In0.11Si0.15As0.52Se0.22 glass by ML-r²SCAN with HSE06's shift (remark: a learned potential made the glass; this method failed a lab check) -> predicted Tauc gap 1.08 eV
Pd (space group Fm-3m), dilute Si solute by ML-r2SCAN meta-GGA -> heat of solution from its element -1.83 eV
(010)-oriented monoclinic Ga3Ni3P3Pd6W surface (space group Pm, monoclinic) by ML-r2SCAN meta-GGA -> surface energy 1.40 J/m2
orthorhombic AgCa3S (space group Pma2, orthorhombic) by ML-r2SCAN meta-GGA -> plasma frequency 2.40 eV